Machine-learning estimates, not calculations

1. wurtzite ZnO, Sc at a site normally held by Zn and the P_O substitutional defect side by side: estimated HSE06 (remark: shallow levels aren't counted) (+2/+1) level measured from the valence band maximum 0.53 eV
2. wurtzite GaN (space group P63mc), nearest-neighbour configuration of the Mo-on-Ga substitution and the Li_i defect: ML-HSE06 binding energy (positive if they attract) (between neutral defects) 0.41 eV
3. hexagonal La2O3 (space group P-3m1), Ag_La-Si_La complex: ML-estimated HSE06 E_B (neutral) 4.15 eV
4. fluorite-type calcium difluoride (space group Fm-3m), diffusion of interstitial vanadium, q=+1: ML-predicted r2SCAN migration barrier 1.6 eV
5. bixbyite Sc2O3, substitutional Ca on the Sc site and Zr at a site normally held by Sc on neighbouring sites: ML-HSE06 binding energy (positive if they attract) (Ca_Sc(0) + Zr_Sc(+1) → Ca_Sc–Zr_Sc(+1)) 0.1 eV
6. α-Al2O3 (space group R-3c), one Fe atom in place of a host Al atom in the first coordination shell of Fe occupying one Al site: ML-HSE06 stabilization energy of the pair in Fe_Al(-1) + Fe_Al(0) → Fe_Al–Fe_Al(-1) 0.39 eV
7. rutile SnO2 (space group P42/mnm), first-neighbour pair formed by Ga occupying one Sn site and the Mg_Sn substitutional defect: ML-predicted HSE06 (remark: shallow levels aren't counted) transition level above valence band (+1/0) 0.35 eV
8. 2H-WS2 (space group P63/mmc), In on W's site next to a vacancy of W: ML-predicted HSE06 energy released by the reaction In_W(-1) + v_W(-1) → In_W–v_W(-2) 0.68 eV
9. HfSiO4 (space group I41/amd), Zn migration by the interstitial mechanism, zircon-type, charge +1: estimated r2SCAN migration energy 0.11 eV
10. zinc-blende InP, Li_In-Na_i complex: surrogate HSE06 fixed-charge binding energy for Li_In(-2) + Na_i(+1) → Li_In–Na_i(-1) 0.92 eV
11. wurtzite BeO, 1NN complex of substitutional C on the Be site with substitutional Hf on the Be site: estimated HSE06 (remark: shallow levels aren't counted) CBM-referenced depth of ε(-2/-3) 1.04 eV
12. C (space group Fd-3m), Mg substituting for C paired with an extra, interstitial F atom: ML-HSE06 defect-pair binding energy for Mg_C(+1) + F_i(-1) + h⁺ → Mg_C–F_i(+1) 3.48 eV
13. zinc-blende SiGe, Au_Si-P_Ge pair, an ordered alloy: ML-estimated HSE06 defect-pair binding energy for Au_Si(-2) + P_Ge(+1) → Au_Si–P_Ge(-1) 1.14 eV
14. cuprite (Cu2O), nearest-neighbor pair of a Sr_Cu substitution and Na in place of one Cu atom: estimated HSE06 (remark: shallow levels aren't counted) +1/-1 thermodynamic level (from VBM) 1.86 eV
15. β-Ga2O3, W_Ga substitution beside a Ti atom occupying a Ga site: ML-HSE06 (remark: shallow levels aren't counted) transition level above valence band (+1/0) 3.54 eV
16. sphalerite-type CdTe, nearest-neighbor pair of substitutional Sr on the Cd sublattice and substitutional F on the Te sublattice: estimated HSE06 (remark: shallow levels aren't counted) ε(+1/-1) above the valence band maximum 1.41 eV
17. InGaZnO$_4$ (space group P2/m), W-for-In substitution neighboring vanadium at an interstitial site, modeled as an ordered alloy: ML-estimated DFT-HSE06 pair binding energy for W$_{In}^{+}$ + vanadium$_{i}^{0}$ + e⁻ → (W$_{In}$-vanadium$_{i}$)$^{0}$ (positive means attraction) 0.9 eV
18. wurtzite AlN (space group P63mc), Sn substituting for Al as a nearest neighbour of H at an interstitial site: estimated HSE06 binding energy (positive if they attract) (Sn_Al(+1) + H_i(+1) → Sn_Al–H_i(+2)) -0.52 eV
19. monoclinic ZrO2 (space group P21/c), nearest-neighbor pair of a Ni_Zr substitution and Mo on the Zr site: ML-estimated HSE06 binding energy (positive if they attract) (Fermi level at the host's own trapped hole's level) -0.21 eV
20. orthorhombic YF3, Re in interstitial configuration with charge +2: ML-estimated r2SCAN kinetic barrier to long-range diffusion 1.92 eV
21. c-BAs, C substituting for B paired with P in place of one B atom: ML-HSE06 pair binding energy at total charge +3 -0.88 eV
22. Si (space group Fd-3m), Se in interstitial configuration, q = +2, diamond-cubic: ML-r2SCAN migration energy 1.53 eV
23. β-Si3N4, Si monovacancy directly beside substitutional B on the Si site: surrogate HSE06 (remark: shallow levels aren't counted) ε(-4/-5) referenced to the valence band edge 4.08 eV
24. Hf0.5Zr0.5O2 in hafnia's polar orthorhombic form, with Hf and Zr in alternate (001) planes, substitutional lithium on the zirconium sublattice next to a selenium atom occupying an oxygen site: estimated HSE06 binding energy of the pair in charge state -1 2.71 eV
25. AlAs, S_i carrying total charge 0, zinc-blende: estimated HSE06 migration barrier 1.16 eV
26. MoS2, interstitial W in the +1 charge state, bulk 2H: ML-predicted HSE06 hopping barrier for long-range diffusion 1.32 eV
27. α-quartz SiO2, single C interstitial directly beside one Ca atom in place of a host Si atom: ML-estimated HSE06 (remark: shallow levels aren't counted) energy of the -2/-4 transition above the valence band top 7.03 eV
28. TaC (space group Fm-3m), F_Ta + V_Ta complex, rock-salt: estimated r2SCAN migration barrier 4.66 eV
29. ZrSiO4, Br_i^+3, zircon-type: ML-predicted r2SCAN diffusion barrier 1.16 eV
30. hexagonal BN, Hf on B's site next to Nb on B's site: ML-HSE06 E_B (neutral) 1.45 eV
31. argutite (GeO2), Na_Ge substitutional defect directly beside C at an interstitial site: estimated HSE06 pair binding energy at total charge +3 3.63 eV
32. monoclinic HfO2 (space group P21/c), titanium replacing a hafnium atom next to interstitial manganese: ML-estimated HSE06 (remark: shallow levels aren't counted) energy of the 0/-1 transition below the conduction band bottom 1.88 eV